compound, space group, system, functional, remark, result
amorphous Si65Ta26Al9 oxynitride with 40% N, -, -, ML-r²SCAN, a learned potential made the glass, energy of formation per atom -2.08 eV/atom
Zr, #194, isolated Si solute atom, ML-r²SCAN, -, E_sol relative to the pure solute element -0.98 eV
Al2(HPO3)3·4H2O, #4, -, ML-r²SCAN, -, hole effective mass 14.4 m0
Li2FeO2, #71, -, ML-r2SCAN+U+rVV10, -, compression modulus 96 GPa
Ga3Sn, #59, (001)-oriented surface, ML-RPBE, -, DFT-RPBE adsorption energy E_ads of H 0.43 eV
interface of SrHf0.25Ti0.75O3 with Ba0.5Ca0.5TiO3 grown on La0.5Bi0.5ScO3(001), -, -, an ML model of a dielectric-dependent hybrid+SOC, this method failed a lab check, valence-band edge of the first layer above that of the second layer -0.16 eV
Re, #194, isolated Ni solute atom, ML-r²SCAN, -, E_sol relative to the pure solute element 0.17 eV
Na2Mn3AlB2O9, #14, -, ML-r2SCAN+U, -, ΔHf -2.47 eV/atom
amorphous Ge38Si12Se50, -, -, ML-HSE06, a learned potential made the glass, estimated bandgap without tail states 1.94 eV
Lu5Tl4B8, #166, -, ML-r2SCAN+rVV10, -, elastic shear modulus 64 GPa
SrZnGe2O6, #166, -, ML-r²SCAN, -, εs 13.7
CsZnScF6, Imma, -, ML-r²SCAN, -, ΔHf -3.49 eV/atom
α-Al, -, isolated Rh solute atom, ML-r²SCAN, -, E_sol relative to the pure solute element -2.19 eV
Pr3Nd2Cl5O5, #150, Se_Cl defect, ML-HSE06, further charges may be stable; 4f levels left out, ε(0/−1) − Ev 1.93 eV
B2 TbMg(111)/tetragonal TlAlF4(001) contact, -, -, ML-r2SCAN+rVV10 with HSE06 band edges, this method failed a lab check; 4f levels left out, n-type Schottky barrier 0.79 eV
Y2Rh5B4, #69, -, ML-r²SCAN, -, elastic shear modulus 100 GPa
"a-In–Sb–Te–S (2 at.% In, 5 at.% Sb, 6 at.% Te and 87 at.% S)", -, -, ML-r2SCAN+rVV10, a learned potential made the glass, ΔE_form 0.06 eV/atom
CeInBrCl2, #2, -, ML-r2SCAN+rVV10, -, estimated energy band gap 0.88 eV
a-GeMgTaOx (Ge:Mg:Ta = 58:28:14), -, -, ML-r²SCAN, a learned potential made the glass, estimated energy gap including band tails 3.68 eV
Zn3Cu/a-ZrO2 interface, -, -, ML-r²SCAN, a learned potential made the glass; this method failed a lab check, effective work function (EWF) 3.92 eV
Ni2Sc2O5, P-3, -, ML-r2SCAN+U+rVV10 and HSE06, -, εs 13.4
CaSiN2, Pbca, "Ge on Si's site, in the growth that favours it most", ML-r2SCAN with HSE06 band edges, further charges may be stable, formation energy with the Fermi level at midgap 0.62 eV
LaTiSi, #129, -, ML-r²SCAN, -, ΔHf -0.62 eV/atom
CuU3O10, P-1, -, ML-r2SCAN+U, -, hole effective mass 5.8 m0
film of tetragonal Si3Ge(210) [diamond structure (310)] on cubic PbTiO3(100), -, -, ML-r2SCAN+rVV10 with HSE06 band edges, -, valence-band edge of the film above that of the substrate 2.18 eV
Mg7HgIr2Rh14Se4S28, P4mm, -, ML-r2SCANh, without LO-TO splitting, highest-frequency Γ mode without LO–TO splitting 433 cm-1
Si2SnGe9Sb2P16, #2, temperature: 300, ML-r2SCAN+rVV10, -, r2SCAN-BTE orientationally averaged lattice thermal conductivity at 300 K in the isotopically pure limit 6.4 W m-1 K-1
Ta2C in contact with ZnS(110), -, -, ML-r²SCAN, -, interfacial energy γ 0.89 J/m²
HfNbCoCu3Si8P4, #143, -, ML-r²SCAN, -, estimated energy band gap 0.00 eV
ZnPt5, #123, -, ML-HSE06, -, estimated energy band gap 0.00 eV
amorphous Sr55Ti45 oxide, -, -, ML-r2SCAN+rVV10, a learned potential made the glass, material density 4.16 g cm⁻³
YLuO3/SrTi0.75Ge0.25O3 on KNbO3(001), -, -, an ML model of a dielectric-dependent hybrid+SOC, this method failed a lab check, conduction-band edge of the second layer above that of the first layer -3.00 eV